These calculated values have been blurred a little, so none is exact.

The predicted electron barrier from the first layer into the second layer for the Al<sub>0.25</sub>Ga<sub>0.75</sub>P<sub>0.3125</sub>Sb<sub>0.6875</sub>/InP heterojunction on InP(001), using approximate HSE06 + spin-orbit coupling, is about -0.3 eV.
This section concerns a defect pair of a hydrogen interstitial and a nitrogen-for-phosphorus substitution (H<sub>i</sub>–N<sub>P</sub>) in ZB InP, whose association energy for Fermi energy at the conduction band edge (energy released on pairing) in approximate HSE is about 1.9 eV.
Property: association energy for neutral pair from neutral constituents (energy released on pairing); system: a defect pair of a hydrogen interstitial and a gallium vacancy (H<sub>i</sub>–V<sub>Ga</sub>) in monoclinic InGaZnO<sub>4</sub> (P2/m, an ordered alloy) (remark: the host may rearrange around v_Ga–H_i(0); the host may rearrange around v_Ga(0); v_Ga can rearrange into a lower defect); approximate HSE value: about 2.7 eV.
With the approximate r²SCAN functional, the energy to transfer the dopant from the Si<sub>0.5</sub>Ge<sub>0.5</sub> interior to the interface for substitutional Sb on Ge or Si sites at the Si<sub>0.5</sub>Ge<sub>0.5</sub>/Si(110) interface (0.6×10¹⁴ per cm²) (remark: the alloy is an ordered stand-in) works out to 0.11 eV.
The approximate r²SCAN value of the E(-/2-) - E<sub>VBM</sub> for a defect pair of a nitrogen vacancy and a carbon-for-nitrogen substitution (VN–CN) in orthorhombic Si<sub>2</sub>N<sub>2</sub>O (Cmc2<sub>1</sub>) (remark: C_N–v_N can rearrange into a lower defect) is about 3.66 eV.
The approximate r²SCAN result for the rigid work of separation of Cu on amorphous SiO2 (remark: a learned potential made the glass) is 0.66 J m⁻².
Approximate r²SCAN impurity energy in bulk germanium relative to bulk silicon for Zn in place of Ge or Si at the interface of Ge on Si(110) (1.59×10¹⁴ per cm²): -0.9 eV.
We consider an amorphous Co<sub>0.50</sub>Si<sub>0.50</sub> contact on Si (sample 1) with P in place of the Si atom at site 2 in the film (adjacent to 4 Co and 2 Si), for which the approximate HSE06 (Ansatz, unrelaxed, k points: 2) shift in the Schottky barrier for electrons is -0.13 eV.
For substitutional Se on Ge or Si sites at the Si<sub>0.75</sub>Ge<sub>0.25</sub>/Si(001) interface (0.84×10¹⁴ per cm²) (remark: the alloy is an ordered stand-in), the approximate r²SCAN E(impurity at interface) − E(impurity in bulk Si) is about -0.09 eV.
Next is Ti<sub>3</sub>AlC<sub>2</sub>(0001) on Tm<sub>2</sub>O<sub>2</sub>S(0001) (remark: this method failed a lab check: work of separation), where approximate r2SCAN+rVV10 puts the work of separation (WoS) at 2.2 J m⁻².
For the CaGeN<sub>2</sub>(101)/SrGa<sub>4</sub>O<sub>7</sub>(100) interface, the electron barrier from the substrate into the film at the approximate r2SCAN+rVV10 with HSE06 band edges level of theory is about 1.2 eV.
